Co4AuAl5(113) (space group P4/mmm, no. 123) | ML-RPBE | adsorption energy of CO by RPBE: -1.74 eV
InSbS3 (space group P21/c, no. 14) | ML-r2SCAN | electronic permittivity: 7.34
amorphous lanthanum aluminum strontium oxynitride (La0.44Al0.38Sr0.18O1.097N0.209) | ML-r2SCAN+rVV10 (remark: a learned potential made the glass) | Young's modulus: 84 GPa
Ra2SiSb4 (space group I-42d, no. 122), Be_Si defect, at the allowed chemical potentials that minimize its formation energy | ML-r2SCAN+rVV10 with HSE06 band edges (remark: further charges may be stable) | formation energy with Fermi level in mid gap: 0.66 eV
PbTiGa6 (space group P4/mmm), (201) surface | ML-r2SCAN | work function: 4.16 eV
ordered Sb2Te0.5Se2.5 (space group P21/c, no. 14) | ML-r2SCAN+rVV10 | hole mass: 0.59 m_e
a-Se0.39Si0.35Ga0.18Ge0.08 | ML-HSE06 (remark: a learned potential made the glass) | estimated gap without tail states: 2.06 eV
a-Sn0.53Ga0.24Al0.23Ox | ML-r2SCAN+rVV10 (remark: a learned potential made the glass) | formation energy: -2.09 eV/atom
a-Ge0.58Ga0.31Zn0.11Ox | ML-r2SCAN with HSE06's shift (remark: a learned potential made the glass; this method failed a lab check) | estimated Tauc gap: 3.76 eV
Si0.64C0.27H0.09 glass (ρ = 2.535 g/cm³) | ML-r2SCAN+rVV10 (remark: a learned potential made the glass) | formation energy: 0.20 eV/atom
MnPt3O6(021) (space group Cmmm, no. 65) | an ML model of the study of adsorption in HSE06+D4 (starting from r2SCAN's structures) | adsorption energy of H2O by HSE06+D4: -1.39 eV
stack of two Rh2TlAs3 monolayers | ML-r2SCAN+rVV10 (remark: this method failed a lab check) | work of separation: 0.506 J/m²
Na2CrVSe4(111) (space group P2/m, no. 10) | ML-r2SCAN+rVV10 | surface energy: 0.54 J/m2
V4Y2Si5 (space group Ibam, no. 72) | ML-r2SCAN (remark: without LO-TO splitting) | highest zone-center phonon frequency: 463 cm-1
ordered Ga0.75Al0.25Sb(001) (space group I-42m, no. 121) | ML-RPBE | adsorption energy of H by RPBE: 0.54 eV
BaCu4S3 (010) with a FeAs2 (010) overlayer | ML-r2SCAN+rVV10 with HSE06 band edges | valence offset (film less substrate): -0.57 eV